Surrogate-model predictions

Formula; Method; Remark; W_sep [J m-2]
monoclinic Ni3Sn4 (100)/orthorhombic SrSn (111); ML-estimated r2SCAN+rVV10; -; 1.9
orthorhombic dimolybdenum carbide (101)/trigonal lanthanum oxysulfide (0001); ML-estimated r2SCAN+rVV10; this method failed a lab check: work of separation; 1.9
cubic lead telluride (100)/cubic chromium nitride (100); ML-estimated r2SCAN+rVV10; -; 0.8
Cmcm BaPd(010) on P-4m2 CdZnTe2(112) [zincblende (110)]; ML-estimated r2SCAN+rVV10; this method failed a lab check: work of separation; 0.8